Calculated results with some random noise added

[approximate HSE06] zinc-blende InP, P at an In site beside substitutional O on the P sublattice: binding energy (positive if they attract) (O_P(+1) + P_In(+2) → O_P–P_In(+3)) = 0.37 eV